Machine-learned estimates follow: all values approximate what the named method would give, and none is a calculation or measurement. Some random noise has been added.

The value we adopt for the ML-estimated r²SCAN+rVV10 relaxed separation energy per unit area of the Pt(111)-on-CaF₂(111) (fluorite type) interface carrying Cl at 4.5 atoms per nm² (remark: this method failed a lab check: a work of adhesion's change between two substrates) is about 0.22 J m⁻².
If you need the interfacial work of separation for an overlayer of Pt(001) on GaPO₄(011̄2) (berlinite type) with H at 1.06 monolayer coverage at the buried interface (remark: this method failed a lab check: a work of adhesion's change between two substrates), ML-estimated r²SCAN+rVV10 gives 0.5 J m⁻².
Estimated binding energy (positive if they attract) (between neutral defects) for Bi on O's site next to interstitial Ru in rhombohedral LaAlO3 (R-3c) (ML-estimated hybrid DFT (HSE06)): 3.5 eV.
In this work, the work of separation for Ru(0001) in contact with Si₃N₄(101̄0) (β-silicon nitride structure) across an interface containing 1/4 ML of H (remark: not checked against measurements) at the ML-estimated DFT (r2SCAN) level is about 1.20 J m⁻².
Our ML-estimated DFT (r2SCAN) estimate of the film-substrate work of separation (including relaxation, with the impurity remaining on the surface where it is more stable) for the Ru(0001)/HfO₂(001) (tetragonal zirconia structure) boundary decorated with O at 13.1 atoms per nm² (remark: not checked against measurements) is 0.13 J m⁻².
We consider interstitial Fe next to interstitial Pd in diamond cubic Si (Fd-3m), for which the ML-estimated hybrid DFT (HSE06) binding energy of the complex (neutral pair from neutral constituents, energy released on pairing) is 1.5 eV.
Within the ML-estimated hybrid DFT (HSE06) approximation, the Eb (energy released on pairing) for neutral defects for Ta_{i}–Pt_{Ge} in zinc-blende Si0.5Ge0.5 (F-43m, cubic, alloy in an ordered configuration) takes the value 1.8 eV.
Applied to the NiAl(110)/HfO₂(111) (baddeleyite structure) junction incorporating O at 1/2 monolayer coverage (remark: not checked against measurements), ML-estimated DFT (r2SCAN) gives the separation energy per unit area (after relaxation, impurity kept on the side that minimizes the energy) as 1.8 J m⁻².
The ML-estimated hybrid DFT (HSE06) value of the Eb (neutral pair from neutral constituents, > 0 is attractive) for Ga substituting for Al paired with C substituting for Al in theta-alumina is about -0.12 eV.
According to ML-estimated r²SCAN+rVV10, the separation energy per unit area (after relaxation, impurity kept on the side that minimizes the energy) for PtSi(111) (MnP type) covered first with 4.5e14 atoms/cm² of B and then with TiN(001) (remark: this method has passed no lab check, and failed one on pairs that react) equals about 2.3 J m⁻².
For the segregation energy per atom (most stable interface position minus a position inside the semiconductor) of an extra vanadium atom between lattice sites at the interface of Si(110) with an overlayer of TaRh₃ (remark: an idealized interface), ML-estimated DFT (r2SCAN) yields -2.6 eV.
For N on the Si sublattice at the Si(100) face beneath a layer of WB (relaxed from COD 9008954) (remark: an idealized interface), the ML-estimated DFT (r2SCAN) interface segregation energy (referenced to the dopant inside the semiconductor, negative if the best interface site attracts it) is -2.9 eV.
For the relaxed work of separation of the NiAl(110)-on-TaN(110) (rock salt structure) interface carrying 6.1e14 Mg atoms per square centimetre (remark: not checked against measurements), ML-estimated DFT (r2SCAN) yields 1.8 J m⁻².
